Properties predicted by machine learning for materials that may not exist:

| crystal | functional | valence offset (film less substrate) [eV] |
|---|---|---|
| cubic KZnF<sub>3</sub>(110) on a tetragonal Cu<sub>2</sub>CdGeSe<sub>4</sub>(001) substrate | ML-r²SCAN+rVV10 with HSE06 band edges | -4.24 |
| monoclinic Ta<sub>2</sub>O<sub>5</sub>(100) on a chalcopyrite CuAlTe<sub>2</sub>(110) substrate | ML-r²SCAN+rVV10 with HSE06 band edges | -3.85 |
| antiperovskite K<sub>3</sub>OI(110) on a cubic Cu<sub>3</sub>VS<sub>4</sub>(100) substrate | ML-r²SCAN+rVV10 with HSE06 band edges | 0.98 |
| Cmc21 Sr2Nb2O7(010) on P63/mmc BaAgSb(10-10) | ML-r²SCAN+rVV10 with HSE06 band edges | -4.16 |